# Estimates from a network trained on simulations for materials that may not exist (not simulated directly)

| Crystal | Symmetry | Theory | Result |
|---|---|---|---|
| NiPbF₄ | Cmmm | ML-HSE06 | optical dielectric constant 2.80 |
| FrZnAs | P6₃/mmc | ML-r²SCAN | electronic part of the relative permittivity at the r²SCAN level 9.7 |
| NaGaB₂O₅ | C2/c | ML-r²SCAN | optical dielectric constant 2.50 |
| LuMoN₃ | C2/c | ML-r²SCAN | optical dielectric constant 7.35 |
| RhS₆F₂ | C2/m | ML-r2SCAN and r2SCAN+rVV10 | optical dielectric constant 5.74 |
| AgZn3(CO3)4 | Cc | ML-HSE06 | optical dielectric constant 3.99 |
| NbMnO6 | P21/m | ML-r²SCAN | electronic part of the relative permittivity at the r²SCAN level 6.42 |
| FeGeAsO6 | P312 | ML-r²SCAN | electronic part of the relative permittivity at the r²SCAN level 4.92 |
| SrZn4O5 | P3m1 | ML-HSE06 | optical dielectric constant 3.73 |
| Co₂Ta₂O₇ | Fd3̄m | ML-r²SCAN | electronic part of the relative permittivity at the r²SCAN level 5.79 |
| Cs₇O₂I₃ | Pa3̄ | ML-HSE06 | optical dielectric constant 3.02 |
| CaSbO₂Br | P2₁/m | ML-HSE06, on the structure from r2SCAN | optical dielectric constant ε∞ calculated with HSE06 3.85 |
| Mg₂ZnAgF₁₀ | P1 | ML-HSE06 | optical dielectric constant 2.90 |
| Fe₁₀OF₁₉ | F4̄3m | ML-HSE06 | optical dielectric constant 2.68 |
| Cs2BaAlV2F11 | P3m1 | ML-HSE06 | optical dielectric constant 2.27 |
| Ca₂Sn₃O₈ | R3̄m | ML-r²SCAN | optical dielectric constant 3.43 |
| Gd₂Zr₂O₇ pyrochlore | - | ML-r²SCAN | optical dielectric constant 4.49 |
| Mn3VS4 | Pm-3m | ML-HSE06 | optical dielectric constant 7.36 |
| GaO | R3̄m | ML-r²SCAN | electronic part of the relative permittivity at the r²SCAN level 4.52 |
| Cu₂WO₄ | Pbcn | ML-r²SCAN | optical dielectric constant 6.57 |
| ScSi₂O₆ | C2/m | ML-HSE06, on the structure from r2SCAN | optical dielectric constant ε∞ calculated with HSE06 2.87 |
| Zn₃In₂Te₆ | R3 | ML-HSEsol | optical dielectric constant 7.98 |
| Cu₄TiTe₄ | I4̄2m | ML-r²SCAN | electronic part of the relative permittivity at the r²SCAN level 11.8 |
| RbBa₂Sr₂Ca₂H₅S₄ | I4/mmm | ML-r²SCAN | electronic part of the relative permittivity at the r²SCAN level 3.98 |